Q: What does ML-r²SCAN give for La8Mn3Sb3O20 [R3c]?
A: The magnetization M is 0.00 Bohr magnetons per atom.

Q: What does ML-r²SCAN give for SrMg2Zn2 [I4/mmm, No. 139]?
A: The E-modulus is 47 GPa.

Task: estimate the ML-r²SCAN result for Y2Rh5ZrB2 [R3m, No. 160].
Answer: Fermi velocity vF (rms) 5.2 ×10⁵ m/s

Task: estimate the ML-r²SCAN result for Ru3Ge4 [C2/m, No. 12].
Answer: ρ × λ (best axis) 16 ×10⁻¹⁶ Ω m²

Q: What does ML-r²SCAN give for ZnRh2Sn2 [Pmmn, No. 59]?
A: The optical reflectivity R at 550 nm is 48 %.

Task: estimate the ML-r²SCAN result for La2MgSnO6 [R-3, No. 148].
Answer: largest phonon band gap 26 cm⁻¹

Q: What does ML-r²SCAN give for Sr2Si3O8 [P21/c, No. 14]?
A: The band gap Eg neglecting spin-orbit coupling (r2SCAN) is 5.2 eV.

Task: estimate the ML-r²SCAN result for BaCa7Ni8Sn16 [P21/m].
Answer: C33 107 GPa

Task: estimate the ML-r2SCAN+rVV10 result for Sc4AsTe2S [P2/m].
Answer: interband contribution to ε2 at 0.75 eV 11

Q: What does ML-r²SCAN give for Sr4Pt3Zn [Pmm2]?
A: The longitudinal wave speed cL is 3.2 km s⁻¹.

Q: What does ML-r²SCAN give for CsRuIrAs2 [I-4m2]?
A: The optical reflectivity R at 450 nm is 37 %.

Q: What does ML-r2SCAN+rVV10 give for AgK2InCl6 [P-3m1]?
A: The in-plane electron effective mass m*ab is 0.5 m0.

Q: What does ML-r²SCAN give for Zn3OGa3 [P4bm, No. 100]?
A: The unscreened free-electron (Drude) plasma energy is 5.8 eV.

Task: estimate the ML-r²SCAN result for Sr2YAl23Ir6 [P-6m2, No. 187].
Answer: optical reflectivity R at 450 nm 52 %

Q: What does ML-r²SCAN give for the (11-20) NaI surface [P63mc, No. 186] (from the bulk band edges)?
A: The conduction band minimum below the vacuum level is 2.1 eV.

Task: estimate the ML-r²SCAN result for CoRuSb6 [P3, No. 143].
Answer: optical reflectivity R at 633 nm 51 %

Q: What does ML-r²SCAN give for LaIn2Ge2 [I4/mmm, No. 139]?
A: The interband contribution to ε2 at 5 eV is 6.2.

Q: What does ML-r²SCAN give for CaHfZnGa2 [I-4m2, No. 119]?
A: The real part of the dielectric function at 633 nm is 2.

Task: estimate the ML-r²SCAN result for Ag2GaIO6 [P21/c, No. 14].
Answer: magnetization M 0.00 Bohr magnetons per atom

Q: What does ML-r²SCAN give for Cs2Au3Se4 [Fmmm]?
A: The mean acoustic wave velocity is 1.19 km s⁻¹.

Task: estimate the ML-r²SCAN result for Pa2Sc6C7 [Fm-3m, No. 225].
Answer: maximum phonon frequency 658 cm⁻¹

Q: What does ML-r2SCAN+rVV10 give for K2MnSiTe4 [I-42m, No. 121]?
A: The energy separation to the next valence band of the same spin is 0.03 eV.

Q: What does ML-r2SCAN with HSE06 band edges give for the HfGe/gallium nitride (10-10) contact (remark: this method failed a lab check)?
A: The Schottky barrier height for holes is 2.4 eV.

Task: estimate the ML-r2SCAN+rVV10 result for SbTe3Se16 [P2/c, No. 13].
Answer: Fermi velocity vF (rms) 3.7 ×10⁵ m/s

Task: estimate the ML-r²SCAN result for MnTiIn4Zn2 [P4/mmm, No. 123].
Answer: interband contribution to ε2 at 1.25 eV 37

Task: estimate the ML-r2SCAN shifted to the HSE06 gap result for KCd4Nb3O12 [Cc].
Answer: long-wavelength birefringence 0.04

Q: What does ML-r²SCAN give for a neutral missing calcium atom (VCa) in BaCaTi2O6 [I4mm, No. 107] (Ca-rich)?
A: The change in total magnetic moment is 0.0 μB.

Task: estimate the ML-HSE06 result for Li3AgO2 [Ibam, No. 72].
Answer: below-bandgap Fresnel reflectance 0.11

Task: estimate the ML-r²SCAN result for Ta15Mn7CoRu21 [P312].
Answer: Poisson ratio 0.30

Task: estimate the ML-r²SCAN result for LaYMg4Ga2Sn2 [Cm].
Answer: smallest principal plasma frequency 2.5 eV

Task: estimate the ML-r2SCAN+rVV10 result for Cs3AlSiAsP2 [P21, No. 4].
Answer: crystallographic density Dx 3.8 g/cm3

Task: estimate the ML-r2SCAN+rVV10 result for C12H8CoN4 [C2/c, No. 15].
Answer: magnetization M 0.02 Bohr magnetons per atom